Estimates, from a fitted model

For each compound: ML-estimated formation enthalpy [eV/atom]; ML-estimated rigidity [GPa]; ML-estimated total thermal conductivity [W/(m K)]; ML-estimated coefficient of thermal expansion [ppm/K]; ML-estimated volume per atom [Å³]
Na2Sn(NH2)6 is -0.27 13.9 2.54 24.2 10.2
InAg is -0.07 18.2 68 24.0 20
NbAl0.51Cu1.49 is -0.22 82 15.7 10.5 14.2
Sb2Te4Zn is -0.24 16.3 0.80 16.7 31
NaCaN is -0.53 37.0 4.65 18.9 16.9
Ag3S2 is -0.11 14.4 0.460 20.6 19.5
Dy4Hg3Te3S6 is -1.39 20.5 0.80 9.6 27
CrFeSnO5 is -1.98 87 6.6 6.7 11.0
Na0.4K0.6BrO3 (space group P213) is -0.73 14.4 1.18 44.6 16.5
Mo2SeO7 is -1.62 24.0 2.36 16.2 14.0
Sn3Cu2 is -0.06 30.0 46.1 17.6 20
La3AlFeS7 is -1.98 26.7 1.32 10.8 22
CaFe(GeO3)2 is -2.22 49.3 3.68 10.4 12.0
Ti4In is -0.16 49.6 5.9 10.4 17.9
ScSCl is -2.31 19.9 5.2 15.8 23
Dy5TaIr2Pb3 is -0.70 35.4 3.00 10.1 24
Y3P is -0.93 35.4 2.00 11.5 27
Cr2Au is 0.03 68 28.5 11.5 14.6
V8Co2Sb5 is -0.26 60 5.6 11.7 16.6
ErF4Na is -4.00 33.6 4.20 17.3 12.6
Nb3Ge4 (space group I4/mmm, no. 139) is -0.40 101 9.8 9.7 16.6
Cs3AgMo2O8 is -1.96 10.9 0.80 26.0 20
B4.222N0.92O0.08 is -0.51 199 75 5.8 7.3
Sc4C3 is -0.73 68 8.9 9.0 13.7